Properties predicted by machine learning for possibly hypothetical materials.

[ML-r2SCAN+rVV10] rhombohedral AlSiTe3 (#148): effective mass of holes = 0.64 m₀
[ML-r2SCAN+rVV10] CrSeBr (Cmcm): effective mass of holes = 0.62 m₀